Machine-learning estimates, not calculations

Task: estimate the ML-estimated HSE06 result for a single Hf vacancy and the Br_O substitutional defect side by side in HfSiO4 (I41/amd).
Answer: energy released by the reaction Br_O(+1) + v_Hf(+1) → Br_O–v_Hf(+2) 3 eV

Task: estimate the ML-HSE06 result for N at an O site next to Si replacing an O atom in alpha-BeO.
Answer: binding energy (attraction positive) for N_O(+1) + Si_O(+4) → N_O–Si_O(+5) 2.62 eV

Task: estimate the estimated HSE06 result for B migration by the interstitial mechanism in ZnO (P63mc) (wurtzite, charge +1).
Answer: activation energy for migration 1.15 eV

Q: What does ML-r2SCAN give for Co_i in charge state +2 in bixbyite Y2O3?
A: The rate-limiting migration barrier is 1.07 eV.

Q: What does ML-HSE06 give for a nearest-neighbor pair of a Li atom occupying a Mo site and Al at a Mo site in 2H-MoS2 (remark: shallow levels aren't counted)?
A: The transition level for 0/-1 relative to the VBM is 0.11 eV.

Task: estimate the surrogate HSE06 result for the 1NN complex of La occupying one Ga site with S occupying one As site in ZB GaAs.
Answer: pair binding energy for a Fermi level at the valence band's top 0.37 eV

Task: estimate the ML-HSE06 result for the Fe_Ga-Sr_Ga complex in β-Ga2O3.
Answer: equilibrium binding energy at the host's own trapped hole's level 0.21 eV

Q: What does ML-estimated HSE06 give for Re at a site normally held by B as a nearest neighbour of Si at a site normally held by N in cubic BN?
A: The reaction energy gain for Re_B(+2) + Si_N(-1) → Re_B–Si_N(+1) is 3 eV.

Task: estimate the estimated HSE06 result for a nearest-neighbor pair of interstitial H and Re at a Hf site in ferroelectric orthorhombic HfO2 (remark: shallow levels aren't counted).
Answer: E(+2/0) − E_VBM 3.71 eV

Task: estimate the ML-predicted HSE06 result for Al on Zn's site next to interstitial Fe in zinc-blende ZnTe.
Answer: complex binding energy, Al_Zn(+1) + Fe_i(+1) → Al_Zn–Fe_i(+2) -0.26 eV

Q: What does ML-r2SCAN give for Se_P bound to a nearest-neighbour P vacancy with charge 0 in GaP (F-43m) (zinc-blende)?
A: The hopping barrier for long-range diffusion is 2.85 eV.

Q: What does ML-predicted HSE06 give for Se at a site normally held by S immediately neighbouring a single W atom replacing S in tungstenite (WS2) (P63/mmc)?
A: The binding energy with pair and constituents neutral is -0.06 eV.